# Estimates from a network trained on simulations (not calculations)

Q: What does ML-r²SCAN give for Nb6FeGe2 (P-62m)?
A: The resistivity scaling figure of merit ρλ for the best axis is 13.0 ×10⁻¹⁶ Ω m².

Q: What does ML-r²SCAN give for tetragonal Zr2TaAu (No. 123)?
A: The cohesion energy calculated with SO coupling is 5.85 eV/atom.

Q: What does ML-r²SCAN give for the (001) surface of Y2S3 (Fddd)?
A: The scalar surface stress ½ Tr f (positive if tensile) is 0.34 N/m.

Q: What does ML-r²SCAN give for orthorhombic MgIrZn2Al (No. 44)?
A: The plasmonic quality factor −ε_1/ε_2 at 633 nm is 0.18.